Estimates, from a fitted model

Table. ML-estimated E_g [eV].
GeSbO3, 3.5
CuAl0.5In0.5S2 (#122), 2.3
Ba2Cd0.97Ca0.03MoO6, 2.7
ZnWO3, 1.4
Tm(CuSe)3, 0.9
Mg3Sb0.18Bi1.82, 0.16
Lu0.54Yb0.46VO4, 3.6
Al0.64In0.13Ga0.23Pb0.05N0.95, 3.3